Learned estimates of DFT results for known or invented materials (not first-principles results)

[ML-r2SCAN meta-GGA] hexagonal intermetallic Ta2WMn (space group P63/mcm, no. 193): resistivity times mean free path along worst axis = 14.7 ×10⁻¹⁶ Ω m²